At the ML-DFT-HSE06 level, Al2B5SbP6 (space group C2/c) shows a predicted VBM–CBM gap of 1.34 eV.
According to ML-DFT-HSE06, NaTcO(PO4) (space group C2/c) has a predicted VBM–CBM gap of 2.55 eV.
At the ML-HSE06+D3 level, Sm2Zn2NiRuBi4 (space group R3m) (remark: 4f levels left out) shows a predicted VBM–CBM gap of 0.00 eV.
According to ML-DFT-HSE06, Ga2WN4 (space group I-4) has a predicted VBM–CBM gap of 2.99 eV.
At the ML-DFT-HSE06 level, La3Y2Al3O12 (space group Ia-3d) shows a predicted VBM–CBM gap of 5.37 eV.
According to ML-DFT-HSE06, NbRhGe (space group Pnma) has a predicted VBM–CBM gap of 0.00 eV.
At the ML-DFT-HSE06 level, SrSiSb3 (space group P1) shows a predicted VBM–CBM gap of 0.07 eV.
According to ML-DFT-HSE06, Na6CaZr2Cr4N10 (space group Cmcm) has a predicted VBM–CBM gap of 0.05 eV.
According to ML-GW (G0W0 from HSE06), Ca3Cd4Te3SeS3 (space group P2_12_12_1) has a predicted VBM–CBM gap of 2.86 eV.
According to ML-GW (G0W0 from r2SCAN), La2SiO4(GeO3) (space group P-1) has a predicted VBM–CBM gap of 7.18 eV.
At the ML-DFT-HSE06 level, KIr4GaAl2Ge (space group I4mm) shows a predicted VBM–CBM gap of 0.00 eV.
At the ML-DFT-HSE06 level, Al4ZrSn2GeO14 (space group P1) shows a predicted VBM–CBM gap of 4.76 eV.
According to ML-DFT-HSE06, HfNb(VO4)3 (space group R3c) has a predicted VBM–CBM gap of 3.94 eV.
According to ML-DFT-HSE06, SmBiTe3 (space group R3m) (remark: 4f levels left out) has a predicted VBM–CBM gap of 1.36 eV.
At the ML-DFT-HSE06 level, MnInCu3O7 (space group Cmmm) shows a predicted VBM–CBM gap of 0.24 eV.
At the ML-DFT-HSE06 level, Mn3H2F8 (space group C2/m) shows a predicted VBM–CBM gap of 5.19 eV.
At the ML-DFT-HSE06 level, UTl5Ga3S9 (space group C2/m) shows a predicted VBM–CBM gap of 2.26 eV.
According to ML-DFT-HSE06, Ge2Nb9S6 (space group P-62m) has a predicted VBM–CBM gap of 0.00 eV.
At the ML-DD-RSH-CAM with spin-orbit coupling level, MgBe2Si3N6 (space group C2) shows a predicted VBM–CBM gap of 6.10 eV.
According to ML-DFT-HSE06, PtSn4 (space group C2/m) has a predicted VBM–CBM gap of 0.00 eV.
At the ML-HSE06+D3 level, LiB6C (space group Amm2) shows a predicted VBM–CBM gap of 2.29 eV.
At the ML-DFT-HSE06 level, K2HgSiTe4 (space group C2/c) shows a predicted VBM–CBM gap of 1.57 eV.
At the ML-DFT-HSE06 level, AgCu(SO4)2 (space group R-3) shows a predicted VBM–CBM gap of 1.43 eV.
According to ML-DFT-HSE06, CdAg3Sb2As3 (space group I2_12_12_1) has a predicted VBM–CBM gap of 0.00 eV.
At the ML-DD-RSH-CAM with spin-orbit coupling level, Li4Zn3S5 (space group I-4m2) shows a predicted VBM–CBM gap of 4.59 eV.
At the ML-DFT-HSE06 level, Hf2Nb2O9 (space group Amm2) shows a predicted VBM–CBM gap of 3.74 eV.
According to ML-DFT-HSE06, Li8AsCl5 (space group C2/m) has a predicted VBM–CBM gap of 2.92 eV.
At the ML-GW (G0W0 from r2SCAN) level, HfOSe (space group P4/nmm) shows a predicted VBM–CBM gap of 2.06 eV.
According to ML-HSEsol, Ga2SiTe (space group I-42d) has a predicted VBM–CBM gap of 1.39 eV.
At the ML-DFT-HSE06 level, Cs4TcGe3H4Br24 (space group F222) shows a predicted VBM–CBM gap of 2.55 eV.
According to ML-DFT-HSE06, Mg4B2GeSi (space group P-6m2) has a predicted VBM–CBM gap of 0.00 eV.
According to ML-DFT-HSE06, Ac6Ti3CrCo2O18 (space group P-3m1) has a predicted VBM–CBM gap of 2.38 eV.